Machine-learning estimates, not calculations

{"formula": "ordered Hf0.5Zr0.5O2", "sg": "Pc", "case": "Ca substituting for Hf next to Y substituting for Zr, an ordered alloy", "xc": "ML-HSE", "binding energy Eb (Ca(Hf) (q = 0) + Y(Zr) (q = +1) ⇌ (Ca(Hf)-Y(Zr)) (q = +1), isolated defects minus complex) [eV]": 0.8}